Surrogate-model predictions

compound & symmetry & system & functional & remark & result \\
\hline
carbon (C) & Fd-3m & defect pair of a substitutional vanadium dopant and a Cr interstitial defect & ML-predicted HSE06 & shallow levels aren't counted & transition level above valence band (+1/0) 3.24 eV \\
tetragonal SrTiO3 & I4/mcm & Mo on the Sr site paired with a vacant Sr site & ML-predicted HSE06 & shallow levels aren't counted & thermodynamic charge transition level (+1/0) from the valence band 1.78 eV \\
4H-SiC & P63mc & one F atom in an interstitial position with one B atom in place of a host C atom as its nearest neighbour & ML-predicted HSE06 & shallow levels aren't counted & +1/0 thermodynamic level (from VBM) 0.87 eV \\
monoclinic ZrO2 & - & 1NN complex of Li substituting for Zr with Ca at a site normally held by Zr & surrogate HSE06 & - & binding energy (positive if they attract) (Ca_Zr(-2) + Li_Zr(-3) → Ca_Zr–Li_Zr(-5)) -0.87 eV \\
α-Al2O3 & R-3c & Sc in place of one Al atom beside a Mo_Al substitution & estimated HSE06 & shallow levels aren't counted & CBM-referenced depth of ε(-1/-2) 0.73 eV \\
rhombohedral LaAlO3 & - & V_O defect and C on the O sublattice side by side & ML-estimated HSE06 & - & energy lowering upon pairing, C_O(-2) + v_O(0) → C_O–v_O(-2) 0.34 eV \\
Y3Al5O12 & Ia-3d & +3 state of Br_O with a neighbouring V_O, garnet & ML-estimated HSE06 & - & rate-limiting migration barrier 2.18 eV \\
bixbyite In2O3 & - & F occupying one O site paired with the Fe_In substitutional defect at nearest-neighbour distance & ML-HSE06 & - & binding energy of the neutral pair 0.79 eV \\
HfZrO4 & Pc & lanthanum on the hafnium site paired with substitutional lithium on the zirconium sublattice, an ordered alloy & ML-HSE06 & shallow levels aren't counted & -2/-4 ionization level above the VBM 2.05 eV \\
cubic CeO2 & - & one Sn atom in place of a host Ce atom adjacent to one N atom in an interstitial position & surrogate HSE06 & shallow levels aren't counted & transition level above valence band (-1/-2) 3.44 eV \\
wurtzite ZnO & - & complex of substitutional C on the Zn site and one Li atom in an interstitial position at nearest-neighbour separation & ML-estimated HSE06 & - & stabilization energy of the pair in C_Zn(+2) + Li_i(+1) → C_Zn–Li_i(+3) -0.29 eV \\
zinc-blende GaAs & - & Mn_i defect as a nearest neighbour of the Cr interstitial & surrogate HSE06 & - & binding energy (positive if they attract) (Cr_i(+1) + Mn_i(+1) → Cr_i–Mn_i(+2)) 0.26 eV \\
monoclinic hafnium dioxide & P21/c & vanadium in an interstitial position paired with an O monovacancy & ML-estimated HSE06 & - & binding energy of the complex (isolated defects minus complex) for (V_{O}–vanadium_{i})^3+ from V_{O}^2+ + vanadium_{i}^+ 0.3 eV \\
zinc-blende ZnSe & - & complex of S on the Se site and a Mn atom at an interstitial site & ML-estimated HSE06 & - & binding energy of the complex formed via S_Se(0) + Mn_i(+2) → S_Se–Mn_i(+2) 0.15 eV \\
w-AlN & - & nearest-neighbour pair of N at a site normally held by Al and the Lu-on-Al substitution & ML-HSE06 & shallow levels aren't counted & transition level above valence band (+1/0) 2.18 eV \\
CdTe & F-43m & Ar migration by the interstitial mechanism, zinc-blende, charge 0 & ML-r2SCAN & - & migration barrier 0.77 eV \\
zinc-blende InP & F-43m & Mn at a site normally held by In immediately neighbouring a single Ga atom replacing In & surrogate HSE06 & - & binding energy (positive if they attract) (Ga_In(0) + Mn_In(0) → Ga_In–Mn_In(0)) 0.01 eV \\
CoSi2 & Fm-3m & vacancy-mediated Cr_Co (V_Co partner), fluorite-type & ML-r2SCAN & - & kinetic barrier to long-range diffusion 2.48 eV \\
rock-salt MgO & - & Ti at a site normally held by Mg with C occupying one Mg site as its nearest neighbour & estimated HSE06 & shallow levels aren't counted & distance of the 0/-1 level below the conduction band 1.32 eV \\
rutile TiO2 & - & C on the O site paired with Mg on the Ti site & surrogate HSE06 & - & binding energy for C_O(+6) + Mg_Ti(-2) → C_O–Mg_Ti(+4) 1.12 eV \\
α-quartz SiO2 & P3221 & As replacing an O atom paired with As at an O site & ML-HSE06 & shallow levels aren't counted & (0/-1) level measured from the valence band maximum 5.23 eV \\
2H-MoS2 & P63/mmc & La on the Mo site next to Zn at a Mo site & ML-estimated HSE06 & shallow levels aren't counted & -1/-2 thermodynamic level (from VBM) 0.71 eV \\
rutile SnO2 & - & substitutional In on the Sn sublattice paired with Si in place of one Sn atom & ML-estimated HSE06 & shallow levels aren't counted & transition level above valence band (0/-1) 1.04 eV \\
CaF2 & Fm-3m & single Hf atom replacing Ca directly beside an extra Co atom between lattice sites & ML-predicted HSE06 & - & energy gain upon Hf_Ca(-1) + Co_i(-1) → Hf_Ca–Co_i(-2) 0.57 eV \\
3C-GaP & - & complex of a Ti atom occupying a Ga site and an extra, interstitial N atom & estimated HSE06 & shallow levels aren't counted & 0/-1 charge-state transition energy above the VBM 1.6 eV \\
LiTaO3 & - & mobile interstitial Sr with charge +2, rhombohedral & ML-estimated HSE06 & - & energy barrier for diffusion (excluding formation) 1.92 eV \\
NiSi & - & Hf_Ni + V_Ni complex, orthorhombic & estimated r2SCAN & - & diffusion barrier 2.45 eV \\
h-BN & - & nearest-neighbor pair of a fluorine interstitial and a N_B substitution & surrogate HSE06 & shallow levels aren't counted & charge transition level (+1/0) below the conduction band minimum 3.43 eV \\
InGaZnO4 & P2/m & nearest-neighbor pair of W substituting for Zn and a P_Ga substitution, an ordered alloy & ML-estimated HSE06 & - & energy released by the reaction P_Ga(+2) + W_Zn(+1) + e⁻ → P_Ga–W_Zn(+2) 0.11 eV \\
diamond cubic Si & Fd-3m & single N atom replacing Si immediately neighbouring one Na atom in an interstitial position & ML-predicted HSE06 & shallow levels aren't counted & ε(+1/0) − E_V 0.07 eV \\
β-Si3N4 & - & first-neighbour pair formed by In on the Si sublattice and substitutional Si on the N site & surrogate HSE06 & - & binding energy (positive if they attract) (In_Si(+1) + Si_N(+2) → In_Si–Si_N(+3)) 4.83 eV \\
Ti & - & Cd_Ti bound to a nearest-neighbour Ti vacancy, hcp & ML-r2SCAN & - & migration barrier 0.81 eV \\